Machine-learning estimates, not calculations

estimated HSE06 hybrid DFT run on wurtzite BeO, lithium interstitial paired with the nitrogen interstitial finished: pairing energy (Li_i^+1 + N_i^0 ⇌ (Li_i–N_i)^+1, positive if bound) = 0.39 eV
surrogate HSE06 hybrid DFT run on InGaZnO4 (P2/m), substitutional silver on the indium site paired with the lithium interstitial, alloy in an ordered configuration finished: pairing energy (Ag_In^-2 + Li_i^+1 ⇌ (Ag_In–Li_i)^-1, positive if bound) = 1.24 eV